Values estimated by a neural network for materials that may not exist.

Calculations on rhombohedral Ba₃LaYS₆ (space group #167) with ML-r2SCAN+rVV10 and r2SCAN yield a polaronic binding energy of a conduction electron of 112 meV.
Calculations on rhombohedral LiNbO₃ (space group #161) with ML-DFT (r2SCAN) yield a polaronic binding energy of a conduction electron of 304 meV.
With ML-DFT (r2SCAN), we obtain for rhombohedral ZnSnF₆ (space group #148) a polaronic binding energy of a conduction electron of 177 meV.
Calculations on hexagonal BaSn₃ScGaO₇ (space group #186) with ML-DFT (r2SCAN) yield a polaronic binding energy of a conduction electron of 98 meV.
With ML-DFT (r2SCAN), we obtain for trigonal Ag₂Hf(AsO₄)₂ (space group #159) a polaronic binding energy of a conduction electron of 119 meV.
With ML-r2SCAN+rVV10 and r2SCAN, we obtain for orthorhombic Sr₂MgAs₂ (space group #36) a polaronic binding energy of a conduction electron of 24 meV.
With ML-DFT (r2SCAN), we obtain for rhombohedral Ca₂Sc₃V₃O₁₄ (space group #166) a polaronic binding energy of a conduction electron of 306 meV.
With ML-r2SCAN+rVV10 and r2SCAN, we obtain for triclinic TlGa₃Al₄I₁₆ (space group #1) a polaronic binding energy of a conduction electron of 58 meV.
With ML-DFT (r2SCAN), we obtain for monoclinic Pb₂UO₅ (space group #15) a polaronic binding energy of a conduction electron of 245 meV.
Calculations on rhombohedral La₃AlO₆ (space group #148) with ML-DFT (r2SCAN) yield a polaronic binding energy of a conduction electron of 280 meV.
With ML-r2SCAN+rVV10 and r2SCAN, we obtain for trigonal Sr₄Mg₂₁Zn₇Se₃₂ (space group #143) a polaronic binding energy of a conduction electron of 32 meV.
Calculations on YBO3 (space group Pnma) with ML-DFT (r2SCAN) yield a polaronic binding energy of a conduction electron of 266 meV.